Q: What does ML-r2SCAN+rVV10 give for the (012) surface of SrAg4SnH4O4F4 [P-1]?
A: The γ_surf is 0.54 J/m^2.